These calculated values have been blurred a little, so none is exact

According to approximate HSE06, Nb on Hf's site next to S on O's site in monoclinic HfO2 (space group P21/c) (remark: a level of Nb_Hf–S_O may be missing) has a ε(0/-1) above the valence band maximum of 4.61 eV.